Surrogate-model predictions

| Compound | Method | Remark | Work of separation [J/m²] |
|---|---|---|---|
| P42/mnm GeO2(101) on P3121 Se(10-10) | surrogate r²SCAN+rVV10 | - | 0.4 |
| BaBr2 (100) (Pnma)/TaON (100) (P21/c) interface | surrogate r²SCAN+rVV10 | - | 0.9 |
| HfSe3 (001) (P21/m)/MgSe2 (110) (Pa-3) interface | surrogate r²SCAN+rVV10 | - | 0.3 |
| AgAlSe2 (101) (I-42d)/CuInTe2 (001) (I-42d) interface | surrogate r²SCAN+rVV10 | - | 0.6 |
| Im-3m Cr(110) on I-42m Cu2HgSiTe4(110) | surrogate r²SCAN+rVV10 | this method failed a lab check: work of separation | 2.1 |
| Fe (110) (Im-3m)/ZrO2 (100) (Pca21) interface | surrogate r²SCAN+rVV10 | this method failed a lab check: work of separation | 1.9 |
| InTe (110) (Fm-3m)/MgF2 (110) (P42/mnm) interface | surrogate r²SCAN+rVV10 | this method failed a lab check: work of separation | 0.4 |
| Co2MnGa (110) (Fm-3m)/InGaO3 (11-20) (P63/mmc) interface | surrogate r²SCAN+rVV10 | this method failed a lab check: work of separation | 2.1 |
| R-3m B6P(01-12) on P63/mmc Sc2O2S(0001) | surrogate r²SCAN+rVV10 | - | 1.8 |
| WC (10-11) (P-6m2)/Bi2Te3 (0001) (R-3m) interface | surrogate r²SCAN+rVV10 | this method failed a lab check: work of separation | 1.6 |
| Fe (110)/HfN (001) (rock salt structure) | surrogate r²SCAN+rVV10 | this method has passed no lab check, and failed one on pairs that react | 3.1 |
| VNi3 (101) (I4/mmm)/GaGeTe (0001) (R-3m) interface | surrogate r²SCAN+rVV10 | this method failed a lab check: work of separation | 1.7 |
| YH2 (111) (Fm-3m)/NiSb2 (010) (Pnnm) interface | surrogate r²SCAN+rVV10 | - | 1.4 |
| Al (001)/Hf-ended SrHfO3 (010) (orthorhombic perovskite structure) | surrogate r²SCAN+rVV10 | this method failed a lab check: a work of adhesion's change between two substrates | 1.2 |
| ZnSe (111)A (F-43m)/Ba2PCl (0001) (R-3m) interface | surrogate r²SCAN+rVV10 | - | 0.6 |
| ZrC (100) (Fm-3m)/ScPt3 (100) (Pm-3m) interface | surrogate r²SCAN+rVV10 | - | 3 |
| La (111)/HfN (001) (rock salt structure) | surrogate r²SCAN+rVV10 | this method has passed no lab check, and failed one on pairs that react | 2.3 |
| Sm2O2Te (103) (I4/mmm)/Sr2NI (10-14) (R-3m) interface | surrogate r²SCAN+rVV10 | - | 0.9 |
| Ni3Si (110) (Pm-3m)/Bi2O2Te (103) (I4/mmm) interface | surrogate r²SCAN+rVV10 | this method failed a lab check: work of separation | 2.1 |
| Fm-3m Au(110) on Ibam V6Si5(010) | surrogate r²SCAN+rVV10 | - | 3.5 |
| Pd3Te2 (021) (Cmcm)/TaRu (111) (P4/mmm) interface | surrogate r²SCAN+rVV10 | - | 3.5 |
| CdS (10-10) (P63mc)/Ge (100) (Fd-3m) interface | surrogate r²SCAN+rVV10 | - | 1 |
| Pm-3m Cu3Au(100) on P63/mmc ZrNi3(10-10) | surrogate r²SCAN+rVV10 | - | 3.9 |
| Sb (0001) (R-3m)/RuAl (100) (Pm-3m) interface | surrogate r²SCAN+rVV10 | - | 3.3 |